monoclinic ZnSe2O5 (zinc diselenite) (No. 15); ML-HSE06; refractive index 1.89
orthorhombic PdRb2Se2 (No. 71); ML-r2SCAN+rVV10 and PBEsol; highest polar longitudinal frequency 241 cm-1